A fitted model's guesses for materials that may not exist.

When Sc6Mg5Ge (space group Cmmm) is calculated with ML-DFT-r2SCAN, the energy of formation is -0.2 eV/atom.
We ran ML-DFT-r2SCAN on Er5Si3 on InGaP2(001) and found that its interface energy is -1.2 J/m².
We ran ML-DFT-r2SCAN on the HfH₂–AlGaN₂ (0001̄) interface and found that its interface energy is 0.3 J/m².
When amorphous Se₇₈As₂₂ is calculated with ML-DFT-HSE06 (remark: a learned potential made the glass), the estimated gap without tail states is 2.2 eV.